compound & symmetry & theory & energy width ΔE of the hyperbolic window [eV] \\
\hline
La$_{2}$RhPd$_{8}$ & R3m & ML-r2SCAN & 0.00 \\